- Cu19 Pt4 Ta5 (R3, no. 146): ML-r2SCAN meta-GGA stiffness coefficient c33 324 GPa
- WNa6Al5 (R3): ML-r2SCAN meta-GGA density 2.43 g cm⁻³
- Be2 Ca1 Te3 (P3̄m1, no. 164): ML-r2SCAN+rVV10 lattice vibrational free energy at 1000 K -382 meV atom⁻¹
- Br6 Cs1 Rb1 Yb2 (P1, no. 1): ML-r2SCAN+rVV10 predicted direct-gap volume deformation potential a_V -2.39 eV
- Ge2 Mo1 O6 W1 (P2₁/c, no. 14), 300 K: ML-r2SCAN+U median mean free path of heat-carrying phonons 38 nm
- Sr4Cu2Ni5Sb2PdRh2 (P2/m): ML-r2SCAN meta-GGA optical dielectric constant (imaginary part, 633 nm) 16.6
- Ca2Mn3TiSi4 (Cmmm): ML-r2SCAN meta-GGA shear sound velocity 3.91 km s⁻¹
- In1 Mg3 Sb2 Te8 (Cmmm, no. 65): ML-r2SCAN+rVV10 magnetic moment 0.000 μ_B/atom